Machine-learning estimates for known or invented materials

We ran ML-r2SCAN on Ba2Al2Se5 (P21/c) and found that its total infrared absorption intensity is 2405 km/mol.